Sr2(O2)F2(110) surface (No. 12) by ML-r2SCAN+rVV10 -> surface energy 0.75 J m-2
SrAg2Ni3(010) surface (No. 65) by an ML model of the study of adsorption in HSE06 (starting from r2SCAN's structures) -> S adsorption energy (HSE06) -2.40 eV